crystal & space group & functional & remark & result \\
\hline
Mn$_{3}$Ni$_{2}$Ge$_{3}$O$_{12}$ & P$\bar{1}$ & ML-r2SCAN+U & - & bulk modulus B$_{0}$ 144 GPa \\
a-Si$_{0.7}$Ti$_{0.26}$B$_{0.04}$O$_{0.54}$N$_{0.96}$ & - & ML-r2SCAN & a learned potential made the glass & zero-frequency dielectric constant 10.9 \\